Estimated by a model fitted to DFT

Task: estimate the ML-r2SCAN+rVV10 result for cubic MgAg(100) covered by cubic Fe(110).
Answer: work per unit area to separate the interface into two free surfaces 2.83 J m⁻²

Q: What does ML-r2SCAN+rVV10 give for antiferroelectric PbZrO3(001) covered by trigonal Ag2F(10-10) (remark: this method failed a lab check: work of separation)?
A: The work per unit area to separate the interface into two free surfaces is 1.39 J m⁻².

Q: What does ML-r2SCAN+rVV10 give for cubic ScPt(111) covered by hexagonal TaSi2(10-11)?
A: The work per unit area to separate the interface into two free surfaces is 3.42 J m⁻².

Q: What does ML-r2SCAN+rVV10 give for the La(001)–MoO2(100) (tugarinovite type) interface (remark: this method has passed no lab check, and failed one on pairs that react)?
A: The reversible work per unit area to separate the interface into two free surfaces is 2.86 J m⁻².

Q: What does ML-r2SCAN+rVV10 give for P-3m1 Sb2Te(0001) on P63/mcm Y5Ge3(0001)?
A: The work per unit area to separate the interface into two free surfaces is 2.28 J m⁻².

Task: estimate the ML-r2SCAN+rVV10 result for Pmmn RuB2(110) on I-42d AgAlSe2(110) (remark: this method failed a lab check: work of separation).
Answer: work per unit area to separate the interface into two free surfaces 1.37 J m⁻²

Task: estimate the ML-r2SCAN+rVV10 result for cubic ScPd3(111) covered by B2 TbZn(110).
Answer: work per unit area to separate the interface into two free surfaces 3.02 J m⁻²

Q: What does ML-r2SCAN+rVV10 give for tetragonal Hf5Te4(110) covered by tetragonal Mo2N(001)?
A: The work per unit area to separate the interface into two free surfaces is 1.78 J m⁻².

Q: What does ML-r2SCAN+rVV10 give for trigonal Hf2N2S(0001) covered by delafossite PtCoO2(01-12) (remark: this method failed a lab check: work of separation)?
A: The work per unit area to separate the interface into two free surfaces is 2.08 J m⁻².

Q: What does ML-r2SCAN+rVV10 give for hexagonal MoC(10-10) covered by trigonal Co2AlSi2(0001)?
A: The work per unit area to separate the interface into two free surfaces is 3.52 J m⁻².

Task: estimate the ML-r2SCAN+rVV10 result for orthorhombic Ti6Ge5(110) covered by face-centered cubic Pt(111).
Answer: work per unit area to separate the interface into two free surfaces 4.84 J m⁻²

Q: What does ML-r2SCAN+rVV10 give for the Pd(001)–GeO2(110) (rutile structure) interface (remark: this method failed a lab check: a work of adhesion's change between two substrates)?
A: The reversible work per unit area to separate the interface into two free surfaces is 1.25 J m⁻².